Learned estimates of DFT results for possibly hypothetical materials (not calculations)

ML-r2SCAN run on Zr8Rh3Cu (P4/mmm), Cu and Zr on each other's sites, charge: 0 finished: energy required to interchange two atoms on nearby lattice sites = 1.6 eV
ML-r2SCAN run on Zn2Au (I4/mmm), paired Au-on-Zn and Zn-on-Au antisites, charge: 0 finished: energy required to interchange two atoms on nearby lattice sites = 0.3 eV
ML-r2SCAN run on Zr3SrN4 (R-3m), paired Sr-on-Zr and Zr-on-Sr antisites, charge: 0 finished: energy required to interchange two atoms on nearby lattice sites = 1.8 eV
ML-r²SCAN+rVV10 run on K2Ag2PuS4 (C2/m), paired Ag-on-Pu and Pu-on-Ag antisites, charge: 0 finished: energy required to interchange two atoms on nearby lattice sites = 1.3 eV
ML-r²SCAN+rVV10 run on suredaite (PbSnS3), paired Pb-on-Sn and Sn-on-Pb antisites, charge: 0 finished: energy required to interchange two atoms on nearby lattice sites = 1.6 eV
ML-r2SCAN run on ZnSb2(P2O7)3 (P21/c), Sb and Zn on each other's sites, charge: 0 finished: energy required to interchange two atoms on nearby lattice sites = 2.1 eV
ML-r2SCAN run on NiFeGe (P-3m1), paired Fe-on-Ni and Ni-on-Fe antisites, charge: 0 finished: energy required to interchange two atoms on nearby lattice sites = 0.2 eV
ML-r²SCAN+rVV10 run on RbKTl2I4 (P2/m), paired Tl-on-Rb and Rb-on-Tl antisites, charge: 0 finished: energy required to interchange two atoms on nearby lattice sites = 0.0 eV
ML-r²SCAN+rVV10 run on In7AlP8 (F-43m), Al and In on each other's sites, charge: 0 finished: energy required to interchange two atoms on nearby lattice sites = -0.2 eV
ML-r2SCAN run on YIn3 (P63/mmc), In and Y on each other's sites, charge: 0 finished: energy required to interchange two atoms on nearby lattice sites = 2.1 eV
ML-r2SCAN run on Nb5Ru4Si4 (I4/m), paired Nb-on-Ru and Ru-on-Nb antisites, charge: 0 finished: energy required to interchange two atoms on nearby lattice sites = 0.8 eV
ML-r2SCAN run on Ni3MnSi6 (R-3m), paired Mn-on-Si and Si-on-Mn antisites, charge: 0 finished: energy required to interchange two atoms on nearby lattice sites = 1.8 eV
ML-r2SCAN run on SbO(VO4) (P212121), paired V-on-Sb and Sb-on-V antisites, charge: 0 finished: energy required to interchange two atoms on nearby lattice sites = 1.4 eV
ML-r2SCAN run on AcUGaO6 (Pnma), Ac and Ga on each other's sites, charge: 0 finished: energy required to interchange two atoms on nearby lattice sites = 3.3 eV
ML-r2SCAN run on LaPd3Co2 (Imma), Pd and Co on each other's sites, charge: 0 finished: energy required to interchange two atoms on nearby lattice sites = 0.2 eV
ML-r2SCAN run on ZnBeS2 (Pca21), Zn and S on each other's sites, charge: 0 finished: energy required to interchange two atoms on nearby lattice sites = 7.1 eV
ML-r2SCAN run on HfPd5Al4 (P4/mmm), Pd and Al on each other's sites, charge: 0 finished: energy required to interchange two atoms on nearby lattice sites = 1.1 eV
ML-r2SCAN run on FeGa (P4/mmm), paired Fe-on-Ga and Ga-on-Fe antisites, charge: 0 finished: energy required to interchange two atoms on nearby lattice sites = 1.2 eV
ML-r²SCAN+U run on CsO2 (P42/mnm), paired Cs-on-O and O-on-Cs antisites, charge: 0 finished: energy required to interchange two atoms on nearby lattice sites = 4.0 eV
ML-r2SCAN run on CdAsP (P43212), As and P on each other's sites, charge: 0 finished: energy required to interchange two atoms on nearby lattice sites = 0.2 eV
ML-r2SCAN run on Y2AsO2 (I4/mmm), paired As-on-Y and Y-on-As antisites, charge: 0 finished: energy required to interchange two atoms on nearby lattice sites = 7.8 eV
ML-r2SCAN run on Ra4PbO6 (R-3c), paired Pb-on-Ra and Ra-on-Pb antisites, charge: 0 finished: energy required to interchange two atoms on nearby lattice sites = 1.4 eV
ML-r2SCAN run on LiTb3Hg2 (Cmmm), paired Hg-on-Li and Li-on-Hg antisites, charge: 0 finished: energy required to interchange two atoms on nearby lattice sites = 0.0 eV
ML-r²SCAN+rVV10 run on MgSnSb2 (I-42d), Sn and Mg on each other's sites, charge: 0 finished: energy required to interchange two atoms on nearby lattice sites = 0.6 eV